Estimates, from a fitted model

Table. ML-estimated Debye temperature Θ_D [K].
Li2Ti2GdIrSi2: 370
Si2Rh2C: 420
GaGe: 290
SbS: 200
Ni0.765Co0.085V2Se4: 270
BaSi2P2: 370
Ag12Bi4Se13: 130
SrTe2: 200
Ta4Pd3As16 (C2/m): 330
PSAg: 230
Ba0.17Sr0.83Pb3: 130
K2Dy4Ag4S9: 240
Na3Zn2SbO6: 480
Ga2O4Ru: 490
Cs4O2Au7: 110
LaNi2B2Ge: 430
BaSnAg2S2Se2 (P3221): 170
Na3AlAs2: 270
PdCl: 170
SrCrFeAs2: 250
Sc(Sb3Ru)4: 280
LiNiP: 410
Er0.99Yb0.01Ni0.96Sb: 310
Mn2Mo4Te8: 160
LaFePO0.89F0.11: 360
K2Nd2Sb2Se9 (C2/m): 180
LuAl4Pt: 360
Rh6Lu6C: 260
MnNiBi3: 120
Cr0.6Fe0.4: 520
SrLaAsO: 280
YCoGe3: 340